Machine-learning estimates, not calculations

Calculations on the Cd_La–Be_La center in rhombohedral perovskite lanthanum aluminum oxide with ML-estimated HSE (remark: shallow levels aren't counted) yield a transition level above valence band (0/-1) of 0.86 eV. With estimated HSE, we obtain for W on Hf's site next to Zn on Hf's site in HfZrO4 in Pc (an ordered alloy) (remark: shallow levels aren't counted) a transition level above valence band (-5/-6) of 5.56 eV.